Neural-network predictions for possibly hypothetical materials:

ML-r2SCAN with HSE06 band edges gives B replacing Ge (B_Ge) in orthorhombic MgMnGe (Pnma) (in the growth that favours it most) (remark: further charges may be stable) a formation energy with Fermi level in mid gap of 1.47 eV.

ML-r2SCAN with HSE06 band edges predicts that Tl replacing B (Tl_B) in orthorhombic Mg₅(BO₃)₃F (Pnma) (in the growth that favours it most) (remark: further charges may be stable) has a formation energy with Fermi level in mid gap of 3.40 eV.

an ML model of the study of a defect (r2SCAN+rVV10, against HSE06's band edges, with one trapped carrier's self-interaction removed) predicts that Mg on In's site in CdBiInS4 (I-4) (remark: further charges may be stable) has a defect's formation energy in mid-gap, under the growth that favours it of 0.31 eV.

ML-r2SCAN with HSE06 band edges gives La replacing Ba (La_Ba) in monoclinic Ba₂Ca(BO₃)₂ (C2/m) (in the growth that favours it most) (remark: further charges may be stable) a formation energy with Fermi level in mid gap of -0.65 eV.

ML-r2SCAN with HSE06 band edges gives an Al-on-Cu antisite (Al_Cu) in monoclinic ordered CuAlTe₀.₅S₁.₅ (C2) (in the growth that favours it most) (remark: further charges may be stable) a formation energy with Fermi level in mid gap of 1.74 eV.

ML-r2SCAN with HSE06 band edges predicts that Cu on Al's site in CuAlSe2 (P-4m2) (in the growth that favours it most) (remark: further charges may be stable) has a formation energy with Fermi level in mid gap of -0.13 eV.

an ML model of the study of a defect (r2SCAN, against HSE06's band edges, with one trapped carrier's self-interaction removed) gives an interstitial F atom (Fᵢ) in hexagonal CaSn₃O₄ (P6̄2c) (remark: further charges may be stable) a defect's formation energy in mid-gap, under the growth that favours it of 1.26 eV.

ML-r2SCAN+rVV10 with HSE06 band edges predicts that F replacing Se (F_Se) in orthorhombic LiScUSe₄ (Imma) (in the growth that favours it most) (remark: further charges may be stable) has a formation energy with Fermi level in mid gap of 0.90 eV.

ML-r2SCAN with HSE06 band edges predicts that N replacing O (N_O) in rhombohedral CaSc₂TiO₆ (R3) (in the growth that favours it most) (remark: further charges may be stable) has a formation energy with Fermi level in mid gap of 1.77 eV.

an ML model of the study of a defect (r2SCAN, against HSE06's band edges, with one trapped carrier's self-interaction removed) gives interstitial In in Sr3O4 (P42/mbc) (remark: further charges may be stable) a defect's formation energy in mid-gap, under the growth that favours it of 3.23 eV.

ML-r2SCAN with HSE06 band edges predicts that interstitial O (Oᵢ) in orthorhombic barium hydroxide iodide (Pnma) (in the growth that favours it most) (remark: further charges may be stable) has a formation energy with Fermi level in mid gap of 1.95 eV.

ML-r2SCAN+rVV10 with HSE06 band edges predicts that Al vacancy in AgMg2AlTe4 (I-42m) (in the growth that favours it most) (remark: further charges may be stable) has a formation energy with Fermi level in mid gap of 1.95 eV.

an ML model of the study of a defect (r2SCAN, against HSE06's band edges) predicts that Sb on Si's site in Be5In6Si5As16 (P-4) (remark: further charges may be stable) has a defect's formation energy in mid-gap, under the growth that favours it of 0.98 eV.

ML-r2SCAN with HSE06 band edges predicts that a missing Se atom (v_Se) in orthorhombic NaMgSiAgSe₄ (Pmn2₁) (in the growth that favours it most) (remark: further charges may be stable) has a formation energy with Fermi level in mid gap of 2.20 eV.

an ML model of the study of a defect (r2SCAN, against HSE06's band edges) gives Sb replacing Ge (Sb_Ge) in tetragonal ordered Ge₀.₅Si₀.₅S₂ (I4̄) (remark: further charges may be stable) a defect's formation energy in mid-gap, under the growth that favours it of 1.15 eV.

ML-r2SCAN with HSE06 band edges predicts that interstitial O in BiMnO(PO4) (P-1) (in the growth that favours it most) (remark: further charges may be stable) has a formation energy with Fermi level in mid gap of 1.67 eV.

ML-r2SCAN with HSE06 band edges predicts that S replacing O (S_O) in orthorhombic PZO (Pnma) (in the growth that favours it most) (remark: further charges may be stable) has a formation energy with Fermi level in mid gap of 2.12 eV.

ML-r2SCAN with HSE06 band edges gives an interstitial Li atom (Liᵢ) in orthorhombic silver thiophosphate (Pmn2₁) (in the growth that favours it most) (remark: further charges may be stable) a formation energy with Fermi level in mid gap of 0.98 eV.

ML-r2SCAN with HSE06 band edges predicts that a missing O atom (v_O) in triclinic Sr₁₅In₁₆GeO₄₀ (P1) (in the growth that favours it most) (remark: further charges may be stable) has a formation energy with Fermi level in mid gap of 0.42 eV.

ML-r2SCAN with HSE06 band edges predicts that Cl on O's site in Ca2GeO4 (P21/c) (in the growth that favours it most) (remark: further charges may be stable) has a formation energy with Fermi level in mid gap of 1.55 eV.

an ML model of the study of a defect (r2SCAN, against HSE06's band edges) predicts that Ni replacing Ga (Ni_Ga) in orthorhombic gallium tantalate (Pnc2) (remark: further charges may be stable) has a defect's formation energy in mid-gap, under the growth that favours it of 0.34 eV.

ML-r2SCAN+rVV10 with HSE06 band edges predicts that Al on In's site in InAl2As3 (Cc) (in the growth that favours it most) (remark: further charges may be stable) has a formation energy with Fermi level in mid gap of -0.01 eV.

ML-r2SCAN with HSE06 band edges predicts that an interstitial Ni atom (Niᵢ) in orthorhombic BaNdGaO₄ (P2₁2₁2₁) (in the growth that favours it most) (remark: further charges may be stable) has a formation energy with Fermi level in mid gap of 2.64 eV.

ML-r2SCAN with HSE06 band edges predicts that La replacing Sr (La_Sr) in tetragonal ordered Ba₀.₅Sr₀.₅AgTeF (P4mm) (in the growth that favours it most) (remark: further charges may be stable) has a formation energy with Fermi level in mid gap of 0.73 eV.